compound; space group; case; theory; remark; transition level above valence band (+1/0) [eV]
O3Y2; No. 14; hydrogen interstitial; ML-hybrid DFT (HSE06); further charges may be stable; 3.7
SrB2O3(OH)2; P31m; interstitial B; ML-hybrid DFT (HSE06); further charges may be stable; 4.6